Output of a DFT surrogate for possibly hypothetical materials (not simulated directly).

Crystal; Symmetry; System; Method; Energy to exchange two nearby atoms [eV]
intermetallic Ga2Al5; #194; interchange of one Al atom and one Ga atom, charge: 0; ML-DFT-r2SCAN; 0.12
barium palladium germanide Ba2Pd3Ge5; #72; interchange of one Ba atom and one Pd atom, charge: 0; ML-DFT-r2SCAN; 3.32